Learned estimates of DFT results for materials that may not exist (not calculations):

[ML-DFT (r2SCAN)] Zr5Ge3 on Si(111), with segregated Ga: areal energy density of the interface = 0.53 J/m2
[ML-DFT (r2SCAN)] interface between Pd2Si and CdSe(10-10): areal energy density of the interface = 1.02 J/m2
[ML-DFT (r2SCAN)] interface between Sr5Si3 and AlN(10-10): areal energy density of the interface = 1.60 J/m2
[ML-DFT (r2SCAN)] interface between Fe3Pt and β-Ga2O3(100): areal energy density of the interface = 2.44 J/m2
[ML-DFT (r2SCAN)] Rh2Si on AlGaSb2(110): areal energy density of the interface = 0.48 J/m2
[ML-DFT (r2SCAN)] interface between LaZn5 and AlN(000-1): areal energy density of the interface = 1.59 J/m2
[ML-DFT (r2SCAN)] interface between AuGa and AlGaAs2(110): areal energy density of the interface = 0.75 J/m2
[ML-DFT (r2SCAN)] interface between WN and GaAs(110): areal energy density of the interface = -0.76 J/m2
[ML-DFT (r2SCAN)] V3Si on F-terminated diamond(001): areal energy density of the interface = -1.51 J/m2
[ML-DFT (r2SCAN)] interface between Sc5Si3 and Si(111), with Au segregated at the interface: areal energy density of the interface = 0.39 J/m2
[ML-DFT (r2SCAN)] interface between Co2Si and Si(001), with S segregated at the interface: areal energy density of the interface = 0.70 J/m2
[ML-DFT (r2SCAN)] interface between Zn and Cd2SeTe(110): areal energy density of the interface = 0.46 J/m2
[ML-DFT (r2SCAN)] interface between Au2Bi and Ge(111): areal energy density of the interface = 0.31 J/m2
[ML-DFT (r2SCAN)] interface between HfW2 and diamond(110): areal energy density of the interface = 3.76 J/m2
[ML-DFT (r2SCAN)] interface between La3Sn7 and Si(001), with C segregated at the interface: areal energy density of the interface = 0.78 J/m2
[ML-DFT (r2SCAN)] interface between V3Rh and 4H-SiC(0001): areal energy density of the interface = 1.73 J/m2